ML-HSE06+SOC gives the germanium/In0.625Ga0.375As0.5P0.5 heterojunction on a (001) GaAs substrate (remark: this method failed a lab check) a conduction-band offset (In0.625Ga0.375As0.5P0.5 minus Ge) of -0.17 eV.
ML-HSE06+SOC gives the InxAl1−xAs (x = 0.6875)/indium phosphide heterojunction on a (001) GaSb substrate (remark: this method failed a lab check) a conduction-band offset (InP minus In0.6875Al0.3125As) of 0.08 eV.
ML-HSE06+SOC predicts that the AlxGa1−xSb (x = 0.375)/InAs1−xPx (x = 0.875) heterojunction on a (001) InP0.4375Sb0.5625 substrate (remark: this method failed a lab check) has a conduction-band offset (InAs0.125P0.875 minus Al0.375Ga0.625Sb) of -0.77 eV.
ML-HSE06+SOC gives AlP/Hg0.0625Mg0.9375S on Al0.6875Ga0.3125P(110) (remark: this method failed a lab check) a conduction-band offset (Hg0.0625Mg0.9375S minus AlP) of 0.19 eV.
ML-HSE06+SOC predicts that the GaAs1−xPx (x = 0.25)/In0.0625Al0.1875Ga0.75As0.8125Sb0.1875 heterojunction on a (001) AlAs0.875P0.125 substrate (remark: this method failed a lab check) has a conduction-band offset (In0.0625Al0.1875Ga0.75As0.8125Sb0.1875 minus GaAs0.75P0.25) of -0.02 eV.
ML-HSE06+SOC gives Si0.78125Ge0.21875/Si0.6875Ge0.1875Sn0.125 on Ge(110) (remark: this method failed a lab check) a conduction-band offset (Si0.6875Ge0.1875Sn0.125 minus Si0.78125Ge0.21875) of 0.11 eV.
ML-HSE06+SOC gives the In0.375Al0.5Ga0.125P/InxGa1−xP (x = 0.125) heterojunction on a (001) GaAs substrate (remark: this method failed a lab check) a conduction-band offset (In0.125Ga0.875P minus In0.375Al0.5Ga0.125P) of 0.04 eV.
ML-HSE06+SOC predicts that the ZnxCd1−xSe (x = 0.3125)/HgxMg1−xSe (x = 0.3125) heterojunction on a (001) InP substrate (remark: this method failed a lab check) has a conduction-band offset (Hg0.3125Mg0.6875Se minus Zn0.3125Cd0.6875Se) of 0.10 eV.
ML-HSE06+SOC gives the germanium/Si1−xGex (x = 0.84375) heterojunction on a (001) Si0.15625Ge0.84375 substrate (remark: this method failed a lab check) a conduction-band offset (Si0.15625Ge0.84375 minus Ge) of 0.03 eV.
ML-HSE06+SOC predicts that the AlxGa1−xN (x = 0.1875)/InxAl1−xN (x = 0.375) heterojunction on a (0001) ZnO substrate (remark: this method failed a lab check) has a conduction-band offset (In0.375Al0.625N minus Al0.1875Ga0.8125N) of -0.50 eV.
ML-HSE06+SOC predicts that the indium phosphide/In0.5Al0.3125Ga0.1875P heterojunction on a (001) InP substrate (remark: this method failed a lab check) has a conduction-band offset (In0.5Al0.3125Ga0.1875P minus InP) of 0.40 eV.
ML-HSE06+SOC gives the Si1−xGex (x = 0.21875)/Si1−xGex (x = 0.65625) heterojunction on a (001) Ge0.9Sn0.1 substrate (remark: this method failed a lab check) a conduction-band offset (Si0.34375Ge0.65625 minus Si0.78125Ge0.21875) of 0.38 eV.
ML-HSE06+SOC predicts that the Al0.5625Ga0.4375As0.5Sb0.5/In0.5Al0.5As0.875P0.125 heterojunction on a (001) GaSb substrate (remark: this method failed a lab check) has a conduction-band offset (In0.5Al0.5As0.875P0.125 minus Al0.5625Ga0.4375As0.5Sb0.5) of -0.37 eV.
ML-HSE06+SOC gives ZnO/Al0.0625Ga0.9375N on Cd0.1875Zn0.8125O(0001) (remark: this method failed a lab check) a conduction-band offset (Al0.0625Ga0.9375N minus ZnO) of 0.33 eV.
ML-HSE06+SOC predicts that the Si1−xGex (x = 0.90625)/In0.125Al0.6875Ga0.1875As0.6875Sb0.3125 heterojunction on a (001) Si0.34375Ge0.65625 substrate (remark: this method failed a lab check) has a conduction-band offset (In0.125Al0.6875Ga0.1875As0.6875Sb0.3125 minus Si0.09375Ge0.90625) of -0.02 eV.
ML-HSE06+SOC predicts that the AlxGa1−xN (x = 0.875)/InxGa1−xN (x = 0.125) heterojunction on a (0001) GaN substrate (remark: this method failed a lab check) has a conduction-band offset (In0.125Ga0.875N minus Al0.875Ga0.125N) of -1.46 eV.
ML-HSE06+SOC predicts that In0.125Al0.875N/Al0.125Ga0.875N on In0.0625Ga0.9375N(0001) (remark: this method failed a lab check) has a conduction-band offset (Al0.125Ga0.875N minus In0.125Al0.875N) of -0.52 eV.
ML-HSE06+SOC predicts that the InxGa1−xAs (x = 0.375)/CdxMg1−xSe (x = 0.6875) heterojunction on a (001) InP substrate (remark: this method failed a lab check) has a conduction-band offset (Cd0.6875Mg0.3125Se minus In0.375Ga0.625As) of 0.26 eV.
ML-HSE06+SOC gives In0.1875Al0.8125As/Al0.4375Ga0.5625As on Zn0.25Cd0.75Se(001) (remark: this method failed a lab check) a conduction-band offset (Al0.4375Ga0.5625As minus In0.1875Al0.8125As) of -0.13 eV.
ML-HSE06+SOC predicts that the GaP1−xSbx (x = 0.8125)/InxAl1−xP (x = 0.25) heterojunction on a (001) InP substrate (remark: this method failed a lab check) has a conduction-band offset (In0.25Al0.75P minus GaP0.1875Sb0.8125) of -0.35 eV.
ML-HSE06+SOC gives the In0.625Al0.0625Ga0.3125P/AlAs1−xPx (x = 0.4375) heterojunction on a (110) Ge substrate (remark: this method failed a lab check) a conduction-band offset (AlAs0.5625P0.4375 minus In0.625Al0.0625Ga0.3125P) of -0.10 eV.
ML-HSE06+SOC predicts that the InxGa1−xAs (x = 0.75)/Al0.6875Ga0.3125As0.125P0.875 heterojunction on a (001) GaAs substrate (remark: this method failed a lab check) has a conduction-band offset (Al0.6875Ga0.3125As0.125P0.875 minus In0.75Ga0.25As) of 0.45 eV.
ML-HSE06+SOC gives the Al0.0625Ga0.9375As0.5625Sb0.4375/InxAl1−xAs (x = 0.6875) heterojunction on a (110) InP substrate (remark: this method failed a lab check) a conduction-band offset (In0.6875Al0.3125As minus Al0.0625Ga0.9375As0.5625Sb0.4375) of -0.14 eV.
ML-HSE06+SOC gives the InxGa1−xAs (x = 0.75)/InxAl1−xAs (x = 0.875) heterojunction on a (001) In0.6875Al0.3125As substrate (remark: this method failed a lab check) a conduction-band offset (In0.875Al0.125As minus In0.75Ga0.25As) of 0.14 eV.
ML-HSE06+SOC gives the InxGa1−xAs (x = 0.75)/InxGa1−xP (x = 0.875) heterojunction on a (001) GaAs substrate (remark: this method failed a lab check) a conduction-band offset (In0.875Ga0.125P minus In0.75Ga0.25As) of 0.43 eV.
ML-HSE06+SOC gives the Si1−xGex (x = 0.40625)/aluminum phosphide heterojunction on a (001) AlP substrate (remark: this method failed a lab check) a conduction-band offset (AlP minus Si0.59375Ge0.40625) of -0.25 eV.
ML-HSE06+SOC predicts that the InxGa1−xAs (x = 0.5625)/In0.5Al0.4375Ga0.0625As heterojunction on a (001) In0.25Al0.75As substrate (remark: this method failed a lab check) has a conduction-band offset (In0.5Al0.4375Ga0.0625As minus In0.5625Ga0.4375As) of 0.45 eV.
ML-HSE06+SOC gives In0.375Ga0.625As0.4375Sb0.5625/GaAs0.3125Sb0.6875 on GaAs0.258Sb0.742(001) (remark: this method failed a lab check) a conduction-band offset (GaAs0.3125Sb0.6875 minus In0.375Ga0.625As0.4375Sb0.5625) of 0.18 eV.
ML-HSE06+SOC gives the gallium phosphide/InxGa1−xP (x = 0.125) heterojunction on a (110) GaAs substrate (remark: this method failed a lab check) a conduction-band offset (In0.125Ga0.875P minus GaP) of 0.07 eV.
ML-HSE06+SOC gives the InxAl1−xP (x = 0.5625)/Si1−xGex (x = 0.84375) heterojunction on a (110) Ge substrate (remark: this method failed a lab check) a conduction-band offset (Si0.15625Ge0.84375 minus In0.5625Al0.4375P) of -0.16 eV.
ML-HSE06+SOC predicts that In0.1875Al0.8125As/InAs0.3125P0.6875 on InP(110) (remark: this method failed a lab check) has a conduction-band offset (InAs0.3125P0.6875 minus In0.1875Al0.8125As) of -0.62 eV.
ML-HSE06+SOC predicts that the gallium phosphide/In0.5625Al0.4375As0.0625P0.9375 heterojunction on a (001) AlP substrate (remark: this method failed a lab check) has a conduction-band offset (In0.5625Al0.4375As0.0625P0.9375 minus GaP) of -0.32 eV.